Machine-learning estimates

[ML-r²SCAN] Ag (silver), dilute-limit Sn incorporation: E_sol relative to the pure solute element = 0.04 eV
[ML-r²SCAN] WAs₂O₈ [C2/m], (W_As + As_W) defect complex, charge: 0: swap energy ΔE_swap for two nearby atoms = 1.46 eV
[ML-r2SCAN+rVV10 with HSE06 band edges] In₄Sn₃O₁₂(001) grown on Si(111): valence band lineup (In₄Sn₃O₁₂ measured from Si) = -2.65 eV
[ML-r2SCAN+rVV10] glassy Al₀.₅₆Hf₀.₄₄O₀.₈₈N₀.₅₆ (remark: a learned potential made the glass): elastic modulus = 170 GPa
[ML-r2SCAN, from the Fermi surface] Sc4TlW6C6 [P3m1]: mean plasma frequency = 2.86 eV
[ML-r2SCAN+rVV10 with HSE06 band edges] ordered In₀.₇₅Ga₀.₂₅Se [P3m1], palladium atom occupying an indium lattice site, growth conditions giving the lowest defect formation energy (remark: further charges may be stable): defect formation energy E^f for a mid-gap Fermi level = 1.83 eV
[ML-HSE] HfO2 [Pbca], Nb on Hf's site (remark: further charges may be stable): (0/+1) CTL above the VBM = 3.70 eV
[ML-r²SCAN] Os₂CuMg [P4/mmm], (210)-oriented surface: work function = 4.21 eV
[ML-r²SCAN] Ba₂PtTeO₆ [C2/m]: electron effective mass = 1.47 mₑ
[ML-r2SCAN+rVV10] amorphous Zn16Sn19Ge65 (remark: a learned potential made the glass): elastic modulus = 68 GPa
[ML-r2SCAN+rVV10] La₂BiO₂(101) on monoclinic Ga₂O₃(100) (remark: this method failed a lab check): work per unit area to separate the interface into two free surfaces = 0.99 J m⁻²
[ML-r2SCAN with HSE06's shift] glassy Ge₄₉Te₂₅Zn₁₄As₁₂ (remark: a learned potential made the glass; this method failed a lab check): estimated E_g (Tauc) = 0.51 eV